Estimated by a model fitted to DFT

compound; symmetry; system; functional; result
4H-SiC; P63mc; Sn_C-V_C pair; ML-estimated HSE06; pair binding energy (Sn_C(0) + v_C(0) → Sn_C–v_C(0)) 2.41 eV
baddeleyite-type HfO2; -; F interstitial beside Nb substituting for Hf; estimated HSE06; binding energy (positive if they attract) (Nb_Hf(0) + F_i(-1) → Nb_Hf–F_i(-1)) 0.14 eV